Calculated results with some random noise added

Within approximate HSE, a tungsten–vacancy defect pair (W_Hf–V_Zr) in monoclinic hafnium zirconate (space group Pc) (ordered alloy structure) (remark: some electrons of W_Hf–v_Zr(-7) may be the host's own; W_Hf–v_Zr(-7) may not be converged; some electrons of W_Hf–v_Zr(-8) may be the host's own; W_Hf–v_Zr(-8) may not be converged; the host may rearrange around W_Hf–v_Zr(-8); a level of W_Hf–v_Zr may be missing) is found to have a charge-state transition level (7−/8−) referenced to the VBM of 5.37 eV.
Within approximate HSE, the oxygen self-interstitial in corundum (aluminium oxide) is found to have a charge-state transition level (1+/0) referenced to the VBM of 1.26 eV.
Within approximate HSE, Be on Ga's site next to Fe on Ga's site in beta-Ga2O3 (space group C2/m) is found to have a charge-state transition level (1−/2−) referenced to the VBM of 4.63 eV.
Within approximate HSE, a tungsten–vacancy defect pair (W_Hf–V_Hf) in monoclinic hafnium dioxide (remark: W_Hf–v_Hf(-4) may not be converged; W_Hf–v_Hf can rearrange into a lower defect) is found to have a charge-state transition level (3−/4−) referenced to the VBM of 4.89 eV.
As on Si's site in α-quartz SiO2 (space group P3221) was studied in approximate HSE, where its charge-state transition level (1+/1−) referenced to the VBM equals 4.22 eV.